YZrF7 (space group P21, #4) by ML-DFT-r2SCAN → hole polaron coupling constant (Froehlich alpha) 20
Y4Pb4O11 (space group Pm, #6) by ML-DFT-r2SCAN → hole polaron coupling constant (Froehlich alpha) 4
La2Th3Ti3H6O12 (space group C2/m, #12) by ML-DFT-r2SCAN → hole polaron coupling constant (Froehlich alpha) 4
C12H10CdN2O8 (space group P2/c) by ML-r2SCAN+rVV10 and r2SCAN → hole polaron coupling constant (Froehlich alpha) 6
Cs3Y(BO3)2 (space group Pnnm, #58) by ML-DFT-r2SCAN → hole polaron coupling constant (Froehlich alpha) 8
NdEuCu3P2S5 (space group P-1, #2) by ML-DFT-r2SCAN → hole polaron coupling constant (Froehlich alpha) 2.7
SrAlH5 (space group Pna21) by ML-DFT-r2SCAN → hole polaron coupling constant (Froehlich alpha) 2.2
Ca3Si2As4 (space group Cc, #9) by ML-r2SCAN+rVV10 and r2SCAN → hole polaron coupling constant (Froehlich alpha) 0.9
Be3Ga2Se6 (space group R3, #146) by ML-DFT-r2SCAN → hole polaron coupling constant (Froehlich alpha) 1.0
SnGa4O7 (space group Pmn21, #31) by ML-DFT-r2SCAN → hole polaron coupling constant (Froehlich alpha) 5
ZnGaAlTeS3 (space group P1) by ML-r2SCAN+rVV10 and r2SCAN → hole polaron coupling constant (Froehlich alpha) 1.0
Rb2Na2OsO6 (space group C2/m, #12) by ML-DFT-r2SCAN → hole polaron coupling constant (Froehlich alpha) 9